Surrogate-model predictions

Formula	Theory	Remark	Ideal work of separation (W_sep) [J/m²]
NbPd3(001) [I4/mmm] on PtAl(100) [P213]	ML-predicted r2SCAN+rVV10	-	3.7
Pm-3m FeRh(111) on R-3m GaGeTe(0001)	ML-predicted r2SCAN+rVV10	this method failed a lab check: work of separation	1
HfC(100) [Fm-3m] on Zr(10-11) [P63/mmc]	ML-predicted r2SCAN+rVV10	-	3.2
Fm-3m Th(111) on Fm-3m PaN(100)	ML-predicted r2SCAN+rVV10	-	2.2
Pnma NiSi(011) on C2 Ni5Ge3(110)	ML-predicted r2SCAN+rVV10	-	3.1
MoGe2(101) [Pnma] on V3Sb(100) [Pm-3n]	ML-predicted r2SCAN+rVV10	-	3.6
NdMg2(100) [Fd-3m] on ZrTe3(001) [P21/m]	ML-predicted r2SCAN+rVV10	-	1.6
In(101) [I4/mmm] on Ba2ZrO4(110) [I4/mmm]	ML-predicted r2SCAN+rVV10	this method failed a lab check: work of separation	0.7
CrO2(100) [P42/mnm] on CuAu3(100) [Pm-3m]	ML-predicted r2SCAN+rVV10	-	1.6
HoTe(100) [Fm-3m] on Sm2O2Se(01-11) [P-3m1]	ML-predicted r2SCAN+rVV10	this method failed a lab check: work of separation	0.9
P63/mmc Tl(10-10) on P4/nbm BaAl2Te4(100)	ML-predicted r2SCAN+rVV10	this method failed a lab check: work of separation	0.3
TaN(10-11) [P-62m] on HoTl(110) [Pm-3m]	ML-predicted r2SCAN+rVV10	-	2.6
Ni3N(0001) [P6322] on RuS2(100) [Pa-3]	ML-predicted r2SCAN+rVV10	this method failed a lab check: work of separation	2.7
Cu(100) [Fm-3m] on FePt(100) [P4/mmm]	ML-predicted r2SCAN+rVV10	-	3.2
Cr2AlC(0001) [P63/mmc] on CuAl(10-1) [C2/m]	ML-predicted r2SCAN+rVV10	-	4
P63/mmc Ru(0001) on P6/mmm ThNi2(10-11)	ML-predicted r2SCAN+rVV10	-	4